Estimates, from a fitted model

For each compound: ML-estimated Vickers hardness H_V [GPa]; ML-estimated tensile modulus [GPa]; ML-estimated highest phonon frequency [meV]; ML-estimated shear modulus [gigapascals]
YZnNi: 5.0 93 27.2 34
Ti₂GeSi: 11 213 54.4 80
Sr₂Ga₃Ir: 4.0 80 27.0 31
CuZn2CrSe4: 2.4 63 34.6 23
MoSeTaW: 5.1 164 36.6 62
Lu₀.₉₉Ho₀.₀₁O₀.₉₉: 12 231 52.2 90
AsPd (space group I4/mcm, No. 140): 3.8 95 28.8 33
Ti₀.₇₃Nb₀.₂₇C: 32 489 83.7 200
CeNi₆: 5.2 181 38.6 65
Hf₂ZrCuPd₃As₄: 4.8 134 32.7 49
Au₂Se: 0.66 15.1 33.1 5.6
Yb₇Zn₆: 1.3 56 17.6 22
CaZn: 1.2 43.2 21.7 18
Rh0.495Pt1.485Pd0.97Al1.05: 3.9 220 35.6 80
Si₀.₈₈Ge₀.₁₂C: 29 432 112 190
CeB₁₂: 28 426 145 180
HfTaTiNbCrC₅: 29 459 90.6 190
HoDyRh₂Ga: 4.4 93 29.9 33
Na₄P₃Pt₃S₁₂ (space group Pm3̄n, No. 223): 1.5 26.0 73.3 10
Ga₂Co₂Au: 5.1 165 34.3 61
Ti₂SiC: 5.3 296 80.4 120
RhHfRuGe: 7.8 244 29.4 100
Ti₀.₅V₀.₅C: 33 481 88.1 200
Ba₂TeF₈: 1.9 45.1 67.0 18
Cd₄Al₇: 1.9 70 30.0 25
As₁.₉₅P₀.₀₅O₅: 7.4 149 132 58
K2Rb2Ag2CO5: 1.7 30.7 160 12
Ir₂Cu: 3.5 325 29.1 120
CsHg₄P₃ (space group P4/mmm, No. 123): 1.5 32.6 38.6 12
HfTaMnNbCoC₅: 16 357 97.2 150
Mo₀.₉₄Ru₀.₀₆: 3.3 316 34.1 120
Sc₃Ge: 4.1 116 33.0 47